Machine-learning estimates, not calculations

formula  method  remark  work of separation (WoS) [J m⁻²]
NiTe2(0001) on top of Cs2S3(110)  ML-estimated r²SCAN+rVV10  this method failed a lab check: work of separation  0.3
P4/mmm MnPt(001) on P6/mmm TaB2(10-11)  ML-estimated r²SCAN+rVV10  -  3.7
Zr5Te4(100) on top of Ga2AsP(112) [zincblende (110)]  ML-estimated r²SCAN+rVV10  this method failed a lab check: work of separation  0.9
NiGe(101) on top of ThTe(110)  ML-estimated r²SCAN+rVV10  -  2.2
SiC(110) (F-43m) on top of BaPbO3(121)  ML-estimated r²SCAN+rVV10  -  2.6
ThRh3(100) on top of GdSb(100)  ML-estimated r²SCAN+rVV10  -  3.7
P42/mnm Ti2N(110) on Fm-3m PmPo(100)  ML-estimated r²SCAN+rVV10  -  2.1
NdGa2(10-12) on top of YAg(110)  ML-estimated r²SCAN+rVV10  -  2.1
LaNi2(110) on top of GdGaO3(100)  ML-estimated r²SCAN+rVV10  this method failed a lab check: work of separation  2.2
YAg(100) on top of LuIr2(111)  ML-estimated r²SCAN+rVV10  -  4.2
hexagonal La(0001) on top of CuAlSe2(101)  ML-estimated r²SCAN+rVV10  this method failed a lab check: work of separation  1.7
Ti2O(01-11) on top of Co2MnSi(110)  ML-estimated r²SCAN+rVV10  -  3.7
TaON(100) on top of SrO(100)  ML-estimated r²SCAN+rVV10  -  1
hexagonal Co(0001) on top of AgCuS(110)  ML-estimated r²SCAN+rVV10  this method failed a lab check: work of separation  2
V5Si3(100) on top of Ta(100)  ML-estimated r²SCAN+rVV10  -  5.8
Pm-3m CuAu3(110) on P4/mmm TiAl(101)  ML-estimated r²SCAN+rVV10  -  3.2
P-3m1 PdTe2(0001) on F-43m CuCl(110)  ML-estimated r²SCAN+rVV10  this method failed a lab check: work of separation  0.3
Im-3m Nb(110) on Cmcm ZrGe2(021)  ML-estimated r²SCAN+rVV10  -  3.4
BaAg5(0001) on top of TeO3(10-11)  ML-estimated r²SCAN+rVV10  this method failed a lab check: work of separation  3.1
Os(0001) on top of CuInSe2(110)  ML-estimated r²SCAN+rVV10  this method failed a lab check: work of separation  2
Ca(110) on top of FeRh(100)  ML-estimated r²SCAN+rVV10  -  2.9
Im-3m Fe(111) on Fm-3m Rh2P(111)  ML-estimated r²SCAN+rVV10  -  4.3
In(101) on top of NbC(100)  ML-estimated r²SCAN+rVV10  -  1.1
P42/mnm TaO2(100) on Fddd TiGe2(111)  ML-estimated r²SCAN+rVV10  -  1.2